Estimated by a model fitted to DFT

formula & system & theory & result \\
\hline
diamond-cubic Ge & Zn on Ge's site next to a vacancy of Ge & surrogate HSE06 & binding energy for E_F pinned at mid-gap 0.74 eV \\
α-Al2O3 & nearest-neighbour configuration of a single Fe atom replacing Al and a single In atom replacing Al & ML-HSE06 & neutral binding energy 0.07 eV \\
bulk 2H-WSe2 & Si_W-V_Se complex & estimated HSE06 & binding energy (positive if they attract) (Si_W(-2) + v_Se(0) → Si_W–v_Se(-2)) 0.35 eV \\
bulk 2H-WS2 & single Cu interstitial and Al substituting for W side by side & ML-predicted HSE06 & reaction energy gain for Al_W(-3) + Cu_i(+1) → Al_W–Cu_i(-2) 1.76 eV \\